Within ML-DFT-r2SCAN, Co–Mo–Ga–B amorphous alloy (68 at.% Co, 16 at.% Mo, 5 at.% Ga and 11 at.% B) (remark: a learned potential made the glass; the modulus is about 15% above a fully relaxed glass's) is found to have a Young modulus of 168 GPa.
Within ML-DFT-HSE06, F substituting for O (F_O) in AcO₂SbSe in Cmcm, #63 (remark: further charges may be stable) is found to have a donor level (+1/0) above Ev of 2.34 eV.
Within ML-r2SCAN with HSE06 band edges, the β-Ga₂O₃ (100)–Ru₂Si interface (remark: this method failed a lab check) is found to have an n-type Schottky barrier of 0.42 eV.
Within ML-DFT-r2SCAN, Pb₄PdS₄ in R3m, #160 is found to have a bare plasma frequency ωpl of 1.20 eV.
Within ML-DFT-r2SCAN, Sr4Nb2CoN2O7 in Pbam is found to have a me* of 0.90 m₀.
the junction between In₀.₅Ga₀.₅P and ZnS₀.₂₅Se₀.₇₅, pseudomorphic on AlAs(001) was studied in ML-HSE06 + SOC (remark: this method failed a lab check), where its valence band offset of the first layer with respect to the second layer equals 0.48 eV.
ClMo₂₄N₄₇(021) in C2, #5 was studied in ML-DFT-r2SCAN, where its surface formation energy equals 1.24 J m-2.
pyrochlore mercury pyroantimonate was studied in ML-r2SCAN+rVV10 (remark: without LO-TO splitting), where its top zone-centre optical mode equals 798 1/cm.
KLiO in Pnma, #62 was studied in ML-DFT-HSE06, where its high-frequency dielectric constant ε∞ equals 2.73.
Co–Nb–Sc amorphous alloy (73 at.% Co, 19 at.% Nb and 8 at.% Sc) was studied in ML-DFT-r2SCAN (remark: a learned potential made the glass; the modulus is about 15% above a fully relaxed glass's), where its Young modulus equals 139 GPa.
the F-terminated diamond (111)–Rh₃Se₈ interface was studied in ML-r2SCAN with HSE06 band edges (remark: this method failed a lab check), where its n-type Schottky barrier equals 1.44 eV.
a-SiSrTiOx (Si:Sr:Ti = 48:31:21) was studied in an ML model of a learned potential, where its mass density (ρ) equals 3.37 g/cm³.